triclinic C22H34O4 in P-1
functional: ML-r2SCAN+rVV10
ΔHf: -0.23 eV/atom

orthorhombic CaLu2O4 in Pnma
functional: ML-DFT (r2SCAN)
ΔHf: -3.65 eV/atom

monoclinic Br4Cl2K2Pd in C2/m
functional: ML-r2SCAN+rVV10
ΔHf: -1.22 eV/atom

monoclinic GeNiO5Sr in C2/c
functional: ML-r2SCAN+U
ΔHf: -1.84 eV/atom